Estimated by a model fitted to DFT

ZnO, La_Zn with a neighbouring V_Zn carrying total charge -1, wurtzite by ML-r2SCAN -> migration enthalpy 1.77 eV
CdTe, Ta on interstitial sites with charge +1, zinc-blende by ML-estimated HSE06 -> migration barrier 1.09 eV
α-Al2O3, interstitially diffusing Zn, q = 0 by surrogate r2SCAN -> long-range migration barrier 1.48 eV
HfO2 (P21/c), nitrogen migration by the vacancy mechanism, monoclinic, on O's site, paired with a vacancy of O, charge +1 by estimated r2SCAN -> rate-limiting migration barrier 2.3 eV
ZrO2 (P42/nmc), interstitial Fe diffusion, tetragonal, charge +2 by ML-r2SCAN -> migration barrier 2.31 eV
rutile GeO2, In_Ge + V_Ge complex [-5] by estimated r2SCAN -> migration barrier 2.45 eV
CoSi2, Ca_Co with a neighbouring V_Co, fluorite-type by surrogate r2SCAN -> diffusion barrier 2.64 eV
WSe2, Cr interstitial in the 0 charge state, bulk 2H by surrogate r2SCAN -> migration energy 1.14 eV